# Predictions of a model fitted to DFT for real and hypothetical materials

[ML-r2SCAN+rVV10] Zn2ScAlS5 [P3m1]: hole mass = 1.07 m_e
[ML-r2SCAN+rVV10] Ag4NiSe5 [P2/m]: estimated band gap = 0.00 eV
[ML-r²SCAN] LaAu3Al4 [P4/mmm, #123], (112)-oriented surface: work function = 4.12 eV
[ML-r2SCAN on a learned potential's paths] BaGeS3 [Pm-3m], Ba migration by the interstitial mechanism, charge: 2, path: the easiest: migration barrier = 0.73 eV
[ML-r²SCAN] YGaSeO6 [P-31c, #163], (10-12)-oriented surface: surface energy = 1.12 J/m2
[ML-r²SCAN] a-Y–Hf–O (27.3 at.% Y, 10.6 at.% Hf and 62.1 at.% O) (remark: a learned potential made the glass): static dielectric constant = 19.0
[ML-HSE06] CsHf3GaP4 [P1, #1]: estimated band gap = 0.00 eV
[ML-r2SCAN+U and HSE06] Cs2GeF4 [P21/m]: electronic permittivity = 2.30
[ML-r2SCAN with HSE06 band edges] WSi2/ZnO(10-10) contact (remark: this method failed a lab check): electron barrier = -0.14 eV
[ML-r2SCAN+rVV10] tetragonal TeO2(101) with a bct Pa(110) overlayer (remark: this method failed a lab check): work of separation = 4.71 J/m²
[an ML model of a dielectric-dependent hybrid+SOC] PbHf0.25Ti0.75O3/PbTiO3 heterojunction, pseudomorphic on LaScO3(001) (remark: this method failed a lab check): electron barrier from the first layer into the second = 0.01 eV
[ML-r²SCAN] CaGeO2(OH)2 [Cc, #9], at T = 300 K: isotopically pure lattice thermal conductivity = 4.0 W/(m K)
[ML-r2SCAN and r2SCAN+rVV10] BeHgGeSe4 [P4bm, #100]: electronic permittivity = 7.60
[ML-r2SCAN+rVV10] Zn4Sb2Te3 [P-4, #81]: hole mass = 0.46 m_e
[ML-r²SCAN] Ra2LaCu2GaO7 [Ima2, #46], at T = 300 K: isotopically pure lattice thermal conductivity = 2.46 W/(m K)
[ML-r²SCAN] CaYRh6B4 [Pmmm, #47]: plasma frequency = 3.72 eV
[ML-r2SCAN+rVV10] corundum-type Cr2O3(0001) with an α-Al(111) overlayer (remark: this method failed a lab check): work of separation = 1.72 J/m²
[ML-r2SCAN+U+rVV10] GdV2BiH4O10 [P-1]: shear modulus = 27.7 GPa
[ML-r2SCAN+rVV10] Ca3PbS4 [R-3m, #166], at T = 300 K: isotopically pure lattice thermal conductivity = 3.11 W/(m K)
[ML-r2SCAN with HSE06 band edges] In on β-Ga2O3(-201) (remark: this method failed a lab check): electron barrier = 0.50 eV
[ML-DD-RSH-CAM] Sr2ZrGe4O12 [P4/nbm], O vacancy (remark: further charges may be stable): transition level above valence band (+1/0) = 4.06 eV
[ML-HSE06 on a learned potential's paths] ordered Na2.5Li2.5Y2Sc3Te6S4 [I4/m, #87], migration of the Na vacancy, ion charge: 1, path: the easiest: migration barrier = 0.73 eV
[ML-r²SCAN] Gd2Zr2O7 [Ama2]: electronic permittivity = 4.50
[ML-HSE06] amorphous Ge43Ti40Al17 oxynitride with 23% N (remark: a learned potential made the glass): estimated gap with tail states = 3.29 eV